Machine-learning estimates, not calculations

| Crystal | Functional | Remark | Work of separation [J m⁻²] |
|---|---|---|---|
| Ta2Se (001) [P4/nmm] on an AgInS2 (110) [I-42d] substrate | ML-estimated r2SCAN+rVV10 | this method failed a lab check: work of separation | 0.37 |
| IrO2 (110) [P4_2/mnm] on a V (110) [Im-3m] substrate | ML-estimated r2SCAN+rVV10 | - | 5.64 |
| Co2Al9 (101) [P2_1/c] on a NbBO4 (100) [I4_1/amd] substrate | ML-estimated r2SCAN+rVV10 | this method failed a lab check: work of separation | 1.8 |
| In (101)/HfO2 (111) (baddeleyite structure) interface | ML-estimated r2SCAN+rVV10 | this method failed a lab check: a work of adhesion's change between two substrates | 0.55 |
| BaMoO3 (100) [Pm-3m] on a BaNb7O9 (001) [P4/mmm] substrate | ML-estimated r2SCAN+rVV10 | - | 3.08 |
| Fd-3m C(110) on P42/mnm MgH2(100) | ML-estimated r2SCAN+rVV10 | - | 3.82 |
| NbB2 (0001) [P6/mmm] on a Cu2O (111) [Pn-3m] substrate | ML-estimated r2SCAN+rVV10 | this method failed a lab check: work of separation | 4.1 |
| Fm-3m LaTe(100) on Cmcm ZrSi2(010) | ML-estimated r2SCAN+rVV10 | - | 1.97 |
| VB (001) [Cmcm] on a MoB2 (10-11) [R-3m] substrate | ML-estimated r2SCAN+rVV10 | - | 5.03 |
| ZrSi2 (010) [Cmcm] on a V (100) [Im-3m] substrate | ML-estimated r2SCAN+rVV10 | - | 4.8 |
| Ru (0001)/Al2SiO5 (101) (andalusite type) interface | ML-estimated r2SCAN+rVV10 | this method failed a lab check: a work of adhesion's change between two substrates | 1.08 |
| MgCO3 (10-14) [R-3c] on a CuI (11-20) [P6_3mc] substrate | ML-estimated r2SCAN+rVV10 | - | 0.2 |
| WC (10-11) [P-6m2] on a Sm2O2Se (01-11) [P-3m1] substrate | ML-estimated r2SCAN+rVV10 | this method failed a lab check: work of separation | 2.13 |
| MgTe2 (110) [Pa-3] on a SiO2 (001) [I-42d] substrate | ML-estimated r2SCAN+rVV10 | - | 2.03 |
| HfB2 (0001) [P6/mmm] on an AcH2 (111) [Fm-3m] substrate | ML-estimated r2SCAN+rVV10 | - | 2.61 |
| P63mc Ru7B3(11-20) on Pm-3m HfRu(110) | ML-estimated r2SCAN+rVV10 | - | 5.26 |
| NiAl (111) [Pm-3m] on a Ni2B (110) [I4/mcm] substrate | ML-estimated r2SCAN+rVV10 | - | 5.32 |
| MgPd (111) [Pm-3m] on a C (0001) [P6_3/mmc] substrate | ML-estimated r2SCAN+rVV10 | - | 0.68 |
| Pd3Sn (111) [Pm-3m] on a Co2MnSi (110) [Fm-3m] substrate | ML-estimated r2SCAN+rVV10 | - | 3.4 |
| F-43m CdTe(111)B on Fm-3m K2Pt(111) | ML-estimated r2SCAN+rVV10 | - | 0.79 |
| ZrSi2 (021) [Cmcm] on a TiC (100) [Fm-3m] substrate | ML-estimated r2SCAN+rVV10 | - | 2.44 |
| NbTe2 (10-1) [C2/m] on a SrGa4 (103) [I4/mmm] substrate | ML-estimated r2SCAN+rVV10 | - | 0.6 |
| P63/mmc Pt2Si3(0001) on P63/mmc BN(0001) | ML-estimated r2SCAN+rVV10 | this method failed a lab check: work of separation | 0.47 |
| Pd16S7 (110) [I-43m] on a TiW (110) [Fd-3m] [bcc (110)] substrate | ML-estimated r2SCAN+rVV10 | - | 4.35 |
| Cd (0001)/TaN-ended TaN (0001) (ε-TaN structure) interface | ML-estimated r2SCAN+rVV10 | this method has passed no lab check, and failed one on pairs that react | 1.23 |
| MoSi2 (101) [I4/mmm] on a BeO (11-20) [P6_3mc] substrate | ML-estimated r2SCAN+rVV10 | this method failed a lab check: work of separation | 0.53 |
| W (110) [Im-3m] on a CdZnTe2 (112) [P-4m2] [zincblende (110)] substrate | ML-estimated r2SCAN+rVV10 | this method failed a lab check: work of separation | 1.97 |
| Cmcm ScSi(010) on I-4 Cu2ZnGeTe4(001) | ML-estimated r2SCAN+rVV10 | this method failed a lab check: work of separation | 1.82 |
| Sc5Ge3 (0001) [P6_3/mcm] on a NbAs (103) [I4_1md] substrate | ML-estimated r2SCAN+rVV10 | - | 2.26 |
| RuSe2 (100) [Pa-3] on a BaZrO3 (100) [Pm-3m] substrate | ML-estimated r2SCAN+rVV10 | - | 0.75 |
| Fm-3m GdSb(100) on Fm-3m KCl(100) | ML-estimated r2SCAN+rVV10 | this method failed a lab check: work of separation | 0.71 |
| I4/mcm Hf2Si(211) on P4mm PbTiO3(100) | ML-estimated r2SCAN+rVV10 | this method failed a lab check: work of separation | 2.19 |